compound & space group & functional & result \\
\hline
Rb2VF6 & Immm & ML-r2SCAN and HSE06 & static dielectric constant 5.6 \\
monoclinic C$_{10}$H$_{14}$ClN$_{5}$O$_{4}$ & P2$_{1}$/m & ML-r2SCAN+rVV10 & estimated bandgap energy 2.9 eV \\